compound; symmetry; theory; remark; result
N-terminated diamond (001) contacted by titanium trialuminide; -; ML-r2SCAN; -; interfacial energy σ 1.84 J/m²
orthorhombic Zn3Be4PdNi5 (201) surface; No. 65; ML-PBEsol; -; WF 4.98 eV
Lu-123 (Cu3LuBa2O7); -; ML-r²SCAN, quasi-harmonic to first order; -; mean linear thermal expansion coefficient at room temperature from r2SCAN 13.9 ppm/K
gallium nitride (000-1) contacted by erbium antimonide; -; ML-r²SCAN with HSE06 band edges; "this method failed a lab check; 4f levels left out"; electron Schottky barrier 0.44 eV
SiGe (001) contacted by HfRu; -; ML-r²SCAN with HSE06 band edges; this method failed a lab check; electron Schottky barrier 0.55 eV
Ge/In0.25Al0.75P on MgS0.5Se0.5(110); -; ML-HSE06 with spin–orbit coupling; this method failed a lab check; valence band offset (first layer relative to the second layer) 1.41 eV
InP0.8125As0.1875–indium phosphide heterointerface, coherently strained to (001)-oriented GaAs; -; ML-HSE06 with spin–orbit coupling; this method failed a lab check; valence band offset (first layer relative to the second layer) 0.15 eV
melt-quenched amorphous Si0.55Ta0.37Sr0.08O1.921N0.123; -; ML-r2SCAN; a learned potential made the glass; predicted Eg including tail states 3.39 eV